Estimates, from a fitted model

# ML-estimated longitudinal sound velocity [km·s⁻¹]; ML-estimated compression modulus [GPa]; ML-estimated atomic volume Ω [Å³]
TbRh₂.₈₅Ni₀.₁₅C: 5.2 195 14.18
Tm₃HfV₃O₁₄: 6.0 145 12.85
Sr(HO)₂: 4.34 31.8 11.96
CdEu₂Sb₂: 3.27 41.1 31.0
Al₄O: 7.4 90 15.90
Sr₃Cr₂Ge₃O₁₂: 6.4 131 12.60
GeZnMo₃As₈: 5.2 116 18.28
TlBr₃: 1.95 12.7 33.8
EuMg₃Sb₃: 3.90 37.2 29.3
Na₂Eu₁.₄₅Ta₂.₉₈Nb₀.₀₂O₁₀: 5.6 128 13.12
RbPb₄: 2.12 25.0 34.5
Sr₅LiFeSeS₆: 4.63 52 24.3
VZn₄Ho [F-43m]: 4.57 91 17.02
Ba₂Cu₃Sn: 3.32 42.0 26.4
MnSbSe₃O₅: 4.03 46.8 16.58
HfSbNi: 4.43 131 17.40